Surrogate-model predictions

monoclinic HfO2, F on O's site next to Fe on Hf's site | surrogate HSE06 | binding energy associated with F_O(+1) + Fe_Hf(-2) → F_O–Fe_Hf(-1): 0.93 eV
α-Al2O3, Ga replacing an Al atom next to a Re_Al substitution | surrogate HSE06 | defect-pair binding energy for Ga_Al(-2) + Re_Al(-2) → Ga_Al–Re_Al(-4): -0.51 eV